These calculated values have been blurred a little, so none is exact.

Approximate r2SCAN puts the segregation energy per defect for a Mo Σ3(111) grain boundary with a vacancy at the tight site at about -2.82 eV.
Method: approximate r2SCAN; property: transition level above valence band (+1/0); structure: the complex formed by an yttrium substitutional on aluminum and a zinc substitutional on aluminum in wurtzite AlN; value: about 0.39 eV.
What does approximate HSE06 give for the binding energy (positive if they attract) (Mg_Si(-2) + v_C(+2) → Mg_Si–v_C(0)) of the complex formed by a magnesium substitutional on silicon and a carbon vacancy in 4H-SiC? about 3.46 eV.
As for Ge on (001)-oriented Si0.25Ge0.75 with N occupying Ge or Si lattice sites at the interface (1.59×10¹⁴ per cm²) (remark: another sort of site lies lower; the alloy is an ordered stand-in), the segregation energy (from the interior of Si0.25Ge0.75) with approximate HSE06 comes out at about 0.0 eV.
Method: approximate HSE06; property: metastable transition level below conduction band (+2/+1); structure: the complex formed by a carbon substitutional on oxygen and a tungsten substitutional on indium in bixbyite In2O3 (Ia-3, cubic) (remark: a level of C_O–W_In may be missing); value: 1.30 eV.
System: the junction between Ge0.5625Si0.4375 and Ge0.25Si0.75, pseudomorphic on Si0.75Ge0.25(110); functional: approximate HSE06 with spin–orbit coupling; electron barrier from the first layer into the second: -0.1 eV.
[approximate HSE06] The binding energy (positive if they attract) (between neutral defects) for the complex formed by a barium substitutional on hafnium and a tin substitutional on hafnium in monoclinic HfO2 (P21/c, monoclinic) (remark: the host may rearrange around Ba_Hf–Sn_Hf(0); the host may rearrange around Ba_Hf(0)) is about 0.99 eV.
With exchange and correlation described by approximate HSE06, the migration barrier (along [1 0 1]) for Ta migration by the interstitial mechanism in HfO2 (P21/c, monoclinic, charge +2, unpaired electrons: 1) is 2.79 eV.
Checked the approximate r2SCAN binding energy (positive if they attract) (Ti_Hf(0) + Y_Hf(0) → Ti_Hf–Y_Hf(0)) for the complex formed by a titanium substitutional on hafnium and an yttrium substitutional on hafnium in HfZrO4 (Pc, monoclinic, an ordered alloy) and got 0.11 eV.
The table lists the approximate PBE0 binding energy (positive if they attract) (Al_Hf(0) + La_Hf(+1) → Al_Hf–La_Hf(+1)) for the complex formed by an aluminum substitutional on hafnium and a lanthanum substitutional on hafnium in HfZrO4 (Pc, monoclinic, an ordered alloy) (remark: the host may rearrange around Al_Hf–La_Hf(+1); the host may rearrange around La_Hf(+1)) as about 1.5 eV.
Here the transition level above valence band (0/-1) for the complex formed by a substitutional germanium atom and a substitutional oxygen atom in diamond (C) is given by approximate r2SCAN as about 2.74 eV.
